{"compound": "amorphous Ta61Ni16Hf15Ti8 oxide", "method": "ML-r2SCAN+rVV10", "remark": "a learned potential made the glass", "E_form [eV atom⁻¹]": -3.04}
{"compound": "PtTe2 monolayer in contact with ZrSiSe", "method": "ML-r2SCAN+rVV10", "unrelaxed separation energy per unit area [J/m^2]": 0.32}
{"compound": "KAc3GeTe3", "space_group": "No. 160", "method": "ML-r2SCAN+rVV10", "shear elastic modulus [GPa]": 22.0}
{"compound": "(10-1)-oriented GdCa(Te2)2 surface", "space_group": "No. 12", "method": "ML-r2SCAN", "surface energy γ [J/m^2]": 0.29}
{"compound": "β-Al1.5In0.5O3/β-In0.25Ga1.75O3 on β-Al0.5In0.5GaO3(010)", "method": "an ML model of a dielectric-dependent hybrid + spin-orbit coupling", "remark": "this method failed a lab check", "conduction-band edge of β-In0.25Ga1.75O3 above that of β-Al1.5In0.5O3 [eV]": -1.02}
{"compound": "La3Tc on an a-HfO2 substrate", "method": "ML-r2SCAN", "remark": "a learned potential made the glass; this method failed a lab check", "EWF [eV]": 3.28}
{"compound": "ZnIn2O4", "space_group": "No. 227", "method": "ML-G0W0 with spin-orbit coupling", "estimated energy gap [eV]": 3.38}
{"compound": "MoSe2 monolayer in contact with Rh(100)", "method": "ML-r2SCAN+rVV10", "unrelaxed separation energy per unit area [J/m^2]": 1.55}
{"compound": "amorphous Ge18As20S62", "method": "ML-r2SCAN+D3", "remark": "a learned potential made the glass", "E_form [eV atom⁻¹]": -0.18}
{"compound": "a-Zn–Al–Ga–O (16.9 at.% Zn, 15.6 at.% Al, 10.8 at.% Ga and 56.6 at.% O)", "method": "ML-r2SCAN", "remark": "a learned potential made the glass", "static dielectric constant ε_0": 10.4}
{"compound": "Fm-3m HfO2(110) on Pnma Sb2Se3(101), fit 3", "method": "ML-r2SCAN+rVV10", "remark": "this method failed a lab check", "work per unit area to separate the interface into two free surfaces [J/m^2]": 0.57}
{"compound": "(010)-oriented K2NaGaP2 surface", "space_group": "No. 72", "system": "from the bulk band edges", "method": "ML-r2SCAN+rVV10", "E_vac − E_VBM [eV]": 2.13}
{"compound": "Zr4Fe3Ga", "space_group": "No. 166", "system": "Ga/Fe site exchange, charge: 0", "method": "ML-r2SCAN", "formation energy of a close antisite pair [eV]": -0.06}
{"compound": "Yb2Rh", "space_group": "No. 10", "method": "ML-r2SCAN", "ω_p [eV]": 2.05}
{"compound": "Mg2GaSbN4", "space_group": "No. 31", "system": "Li substituting for Mg (Li_Mg)", "method": "ML-HSE06", "remark": "further charges may be stable", "(0/−) thermodynamic transition level above the valence band edge [eV]": 0.82}
{"compound": "bilayer CrCu2Cl4", "method": "ML-r2SCAN+rVV10", "remark": "this method failed a lab check", "energy per unit area required to separate the layers [J/m^2]": 0.244}
{"compound": "ordered Mg0.75Hg0.25Te2", "space_group": "No. 148", "method": "ML-HSE06", "estimated energy gap [eV]": 1.14}
{"compound": "La4RuCo2", "space_group": "No. 12", "method": "ML-r2SCAN", "ω_p [eV]": 2.34}
{"compound": "Mn2AsO6", "space_group": "P321", "method": "ML-r2SCAN+U", "ω_p [eV]": 0.96}
{"compound": "a-GeAsTe (atomic ratio Ge:As:Te = 36:6:58)", "method": "ML-r2SCAN+rVV10", "remark": "a learned potential made the glass", "volumetric mass density [g/cc]": 5.40}
{"compound": "ThNI", "space_group": "No. 129", "system": "Te substituting for I (Te_I), in the growth that favours it most", "method": "ML-r2SCAN+rVV10 with HSE06 band edges", "remark": "further charges may be stable", "midgap formation energy [eV]": 0.29}
{"compound": "a-AgInSi (atomic ratio Ag:In:Si = 13:8:79)", "method": "ML-r2SCAN with HSE06's shift", "remark": "a learned potential made the glass; this method failed a lab check", "estimated Tauc band gap [eV]": 0.87}
{"compound": "BeMg3Al4Sb4Te4", "space_group": "No. 160", "method": "ML-HSE06", "estimated energy gap [eV]": 2.13}
{"compound": "ordered Zn0.5Hg0.5As2", "space_group": "No. 98", "system": "native Zn interstitial (Zn_i)", "method": "an ML model of the study of a defect (r2SCAN+rVV10, against HSE06's band edges)", "remark": "further charges may be stable", "formation energy of the defect with the Fermi level at mid-gap, under growth conditions that favour it [eV]": 0.93}
{"compound": "Mg2CaWO6", "space_group": "I4/m", "system": "(110) surface, from the bulk band edges", "method": "ML-HSE06", "E_vac − E_VBM [eV]": 6.60}
{"compound": "(331)-oriented VCrFeGe surface", "space_group": "No. 216", "method": "ML-r2SCAN", "work function Φ [eV]": 4.17}
{"compound": "I solute in Ta at 450 K", "method": "ML-r2SCAN", "Gibbs free energy of grain boundary segregation [eV]": -1.27}
{"compound": "NaTl(SO4)2", "space_group": "No. 12", "method": "ML-r2SCAN", "m_h* [m0]": 2.99}
{"compound": "LaHfSbO5", "space_group": "No. 81", "method": "ML-r2SCAN", "total (electronic + ionic) dielectric constant": 21.9}
{"compound": "NiSi2/InAlP2(001) interface", "method": "ML-r2SCAN", "interface energy [J/m^2]": 0.67}
{"compound": "GaSe monolayer in contact with VTe2", "method": "ML-r2SCAN+rVV10 with HSE06 band edges", "remark": "this method failed a lab check", "Schottky barrier to the conduction band [eV]": 1.42}
{"compound": "(221)-oriented Cu3Ru surface", "space_group": "No. 221", "method": "ML-r2SCAN", "surface energy γ [J/m^2]": 1.91}